These calculated values have been blurred a little, so none is exact.

For the charge-state transition level (+2/0) referenced to the VBM of H at an interstitial site adjacent to H at an interstitial site in h-BN (remark: H_i–H_i(+2) is lower with its parts further apart), approximate PBE0 yields about 1.42 eV.
For the antimonene/ZnPS3 vdW heterojunction, the approximate r2SCAN+rVV10 with HSE06 band edges conduction band offset ΔE_c (positive if lower in the bottom layer) is about -0.16 eV.
Using approximate r2SCAN meta-GGA, we find that the solute-vacancy binding energy (positive = attractive) for vacancy-assisted diffusion of substitutional Sn on Au sites in fcc Au is 0.24 eV.
For the Q (diffusion) for vacancy-assisted diffusion of substitutional Ti on Ir sites in fcc Ir, the approximate r2SCAN meta-GGA value is 4.61 eV.
For substitutional Ga on Ge or Si sites at the Si0.5Ge0.5/Si(111) interface (2D concentration of 1.95×10¹⁴ atoms per cm²) (remark: the alloy is an ordered stand-in), we find the approximate r2SCAN meta-GGA energy with respect to the main interfacial site when replacing silicon in the first atomic layer of Si0.5Ge0.5 to be 0.08 eV.
Entry for a Σ = 5 (210) CSL boundary in Mo containing two vacancies, one each at the spacious site and the tight site: approximate LDA (VASP, on a learned potential's structure, grain ang: 13, relaxed ang: 9) per-defect segregation energy = about -2.09 eV.
Within the approximate r2SCAN+rVV10 approximation, the work of separation for the ScN (100)/ErAuSn (100) interface takes the value about 0.8 J m⁻².
This section concerns the MoSTe/PtSeTe vdW heterojunction, whose conduction band offset ΔE_c (positive if lower in the bottom layer) in approximate r2SCAN+rVV10 with HSE06 band edges is 0.0 eV.
For the interface between In0.5Ga0.5P and the GaAs(001) substrate, the valence band offset ΔE_v (positive if lower in GaAs) at the approximate HSE06 hybrid DFT level of theory is about 0.03 eV.
[approximate HSE06 hybrid DFT] The binding energy for neutral defects (energy cost of separating the pair) for Al on Si's site next to Y on Hf's site in HfSiO4 (I41/amd) is about -0.02 eV.
Note on N replacing O adjacent to W replacing In in bixbyite In2O3 (remark: the host may rearrange around N_O–W_In(+5); N_O–W_In(+5) may not be converged): charge-state transition level (+5/+4) referenced to the VBM with approximate r2SCAN meta-GGA is -0.6 eV.
Modelling F replacing O adjacent to Zr replacing Sc in C-type O3Sc2 with approximate r2SCAN meta-GGA, one finds that the E(d = 4.2 Å) − E(nearest pair) for q = +2 (lowest found) is about -0.5 eV.
The table lists the approximate r2SCAN+rVV10 with HSE06 band edges E_c − E_F at the interface for Al(111) on La2SiO5(−101) (X1 oxyorthosilicate structure) as 2.35 eV.
Result for vacancy-assisted diffusion of substitutional Sc on Ge sites in rutile GeO2 (q = -5) (remark: The guest and the vacancy have formal charges of one sign, so they may repel, and be kept together only by the definition), approximate r2SCAN meta-GGA level, upper bound on the migration barrier in the (1 1 0) plane: 1.93 eV.
For interstitial O in monoclinic O2Zr (P21/c), the approximate r2SCAN meta-GGA charge-state transition level (+2/0) referenced to the VBM is about 0.1 eV.
The approximate HSE06 with spin–orbit coupling prediction for the E_seg relative to the bulk of S for Si in the film (site 11, with 7 Ti and 2 Si as neighbours) at a contact of amorphous Ti0.50Si0.50 on Si, sample 7 is about -2.47 eV.
